Estimates for ideal, clean interfaces

formula; functional; remark; interfacial work of separation [J m⁻²]
Pnma PdSi(111) on top of Pmmn CuTe(001); ML-predicted r2SCAN+rVV10; -; 0.81
C2/m Hf2Te(100) on Pnma NiSi(001); ML-predicted r2SCAN+rVV10; -; 2.2
P4/mmm FePt(100) on top of Fm3̄m Pt(111); ML-predicted r2SCAN+rVV10; -; 4.6
P6/mmm TiB₂(0001) on top of P6₃/mmc Re(0001); ML-predicted r2SCAN+rVV10; -; 5.73
P6222 NbGe2(10-10) on F-43m BeSe(100); ML-predicted r2SCAN+rVV10; this method failed a lab check: work of separation; 1.49
Cmcm CaAg(001) on top of Pnma TiB(101); ML-predicted r2SCAN+rVV10; -; 2.49
TiAl(101) on a Mo-ended Mo₂B(001) (CuAl2 type) substrate; ML-predicted r2SCAN+rVV10; this method has passed no lab check, and failed one on pairs that react; 4.58
Fm3̄m Li₂Se(111) on top of I4₁/a CaMoO₄(001); ML-predicted r2SCAN+rVV10; -; 0.61
Pm3̄m ErMg(110) on top of Cmcm V₂B₃(010); ML-predicted r2SCAN+rVV10; -; 3.24
Al₃Sc(111) on a Bi₂O₃(010) (bismite type) substrate; ML-predicted r2SCAN+rVV10; this method failed a lab check: a work of adhesion's change between two substrates; 1.2
P63/mmc Re(0001) on P-421m BaSe3(100); ML-predicted r2SCAN+rVV10; this method failed a lab check: work of separation; 3.01
Pb(001) on a Nb₂C(0001) (anti-CdI2 type) substrate; ML-predicted r2SCAN+rVV10; this method has passed no lab check, and failed one on pairs that react; 2.56